# Properties predicted by machine learning (not calculations)

We ran ML-r2SCAN+rVV10 on a dilute Ta impurity in Sb (antimony) (No. 166) and found that its solution enthalpy referenced to the pure solute element is 2.3 eV.
When the InAs/In0.9375Al0.0625As0.6875Sb0.3125 heterojunction on a (001) GaSb substrate is calculated with ML-HSE06 + SOC (remark: this method failed a lab check), the CBO (In0.9375Al0.0625As0.6875Sb0.3125 − InAs) is 0.2 eV.
We ran ML-r2SCAN+U+rVV10 on CsFeInCl6 (No. 5) and found that its estimated band gap Eg is 2.9 eV.
We ran ML-DD-RSH-CAM on As on the S site in NbS3 (niobium trisulfide) (No. 2) (remark: further charges may be stable) and found that its (0/+1) charge transition level above the VBM is 0.5 eV.
We ran ML-r²SCAN on Ta3CoB7 (No. 71) and found that its modulus of elasticity in shear is 216 GPa.
We ran ML-r²SCAN on Nb2MoTe4 (P1) and found that its intraband plasma frequency is 0.6 eV.
We ran ML-r2SCAN, quasi-harmonic to first order on PbLaY3Ge3O13 (No. 173) and found that its αV/3 at 300 K (r2SCAN) is 8 ×10⁻⁶ K⁻¹.
We ran ML-r2SCAN+rVV10 with HSE06 band edges on an YAg(110)/Pb2O3(10-2) Schottky contact (remark: this method failed a lab check) and found that its n-SBH is 0.2 eV.